{"formula": "BaAgSi2", "sg": "Cmcm", "xc": "ML-r2SCAN", "ħω_p (max) [eV]": 4.32}
{"formula": "CeSbS", "sg": "Imm2", "xc": "ML-r2SCAN", "spectral width of the indefinite-permittivity range [eV]": 0.322}
{"formula": "Cs3Sn2HgAs4", "sg": "C2/c", "xc": "ML-r2SCAN+rVV10", "energy of the lowest-lying plasmon [eV]": 8.6}
{"formula": "Ni2GaGe3", "sg": "R3m", "xc": "ML-r2SCAN", "minimum unscreened plasma frequency [eV]": 5.30}